CaYCuS3 (space group Cmcm) / ML-r2SCAN meta-GGA / upper limit of the phonon spectrum 335 cm-1
Cd8Hg4Te9Se3 (space group Cmce) / ML-r²SCAN+rVV10 / upper limit of the phonon spectrum 197 cm-1
Sr3Li4EuAs4S16 (space group I-43m) / ML-r2SCAN meta-GGA / upper limit of the phonon spectrum 452 cm-1
Mg3Cu4Te3Pb2S4 (space group P-3) / ML-r²SCAN+rVV10 / upper limit of the phonon spectrum 360 cm-1
V6Co16Si7 (space group Fm-3m) / ML-r2SCAN meta-GGA / upper limit of the phonon spectrum 481 cm-1
FeMoO4F (space group C2/m) / ML-r2SCAN meta-GGA / upper limit of the phonon spectrum 1013 cm-1
CdSe (space group P63mc) / ML-r²SCAN+rVV10 / upper limit of the phonon spectrum 206 cm-1
CuSr(SO4)2 (space group C2/m) / ML-r2SCAN meta-GGA / upper limit of the phonon spectrum 1290 cm-1
C4H14Cl4N2Sn (space group P21/c) / ML-r²SCAN+rVV10 / upper limit of the phonon spectrum 3391 cm-1
CsDyHgTe3 (space group Cmcm) / ML-r²SCAN+rVV10 / upper limit of the phonon spectrum 160 cm-1
CdZnSb4 (space group F222) / ML-r2SCAN meta-GGA / upper limit of the phonon spectrum 187 cm-1
Ni5Mn2O8 (space group Cmce) / ML-r²SCAN+U / upper limit of the phonon spectrum 670 cm-1
BaMoSiO5 (space group C2/c) / ML-r²SCAN+U / upper limit of the phonon spectrum 989 cm-1
Y2MoO6 (space group P-421m) / ML-r2SCAN meta-GGA / upper limit of the phonon spectrum 918 cm-1
Ga5As3Se3 (space group Pmm2) / ML-r²SCAN+rVV10 / upper limit of the phonon spectrum 303 cm-1
LiSrP (space group P63/mmc) / ML-r²SCAN+rVV10 / upper limit of the phonon spectrum 461 cm-1